Li2La2Cu11Si2 [C2], La and Cu on each other's sites, charge: 0 by ML-r²SCAN -> energy to exchange two nearby atoms 2.57 eV
S$_{0.43}$Sb$_{0.3}$P$_{0.15}$Si$_{0.12}$ glass by an ML model of a learned potential -> density 3.57 g/cm³
amorphous Ta55Mg27Si15Al3 oxide by ML-r²SCAN with HSE06's shift (remark: a learned potential made the glass; this method failed a lab check) -> estimated Tauc gap 4.94 eV
CeNbO$_{4}$ [I4$_{1}$/a] by ML-HSE06, on the structure from r²SCAN -> electronic permittivity 4.26
interface between Al (001) and InTaO$_{4}$ (010) by ML-r²SCAN+rVV10 with HSE06 band edges -> electron barrier 0.98 eV
Cu$_{2}$P$_{2}$Ti [P-3m1], (11-22) surface plane by ML-r²SCAN -> surface energy 0.82 J/m²
Ir [Fm-3m], rhodium dissolved at low concentration by ML-r²SCAN -> heat of solution from its element -0.09 eV
In$_{0.41}$Ge$_{0.3}$Te$_{0.25}$Se$_{0.04}$ glass by ML-r²SCAN+rVV10 (remark: a learned potential made the glass) -> density 5.98 g/cm³
GaN (10-10) contacted by Nb$_{3}$Pb by ML-r²SCAN with HSE06 band edges (remark: this method failed a lab check) -> electron barrier 0.92 eV
GeO$_{4}$Pt [Cmmm], (001) surface plane by an ML model of the study of adsorption in HSE06+D4 (starting from r²SCAN's structures) -> adsorption energy of F by HSE06+D4 0.69 eV
BAs (001) contacted by PtAl$_{2}$ by ML-r²SCAN with HSE06 band edges (remark: this method failed a lab check) -> electron barrier 1.40 eV
As$_{4}$GeIrTh$_{2}$ [Cmcm], (010) surface plane by ML-RPBE -> adsorption energy of N by RPBE 0.15 eV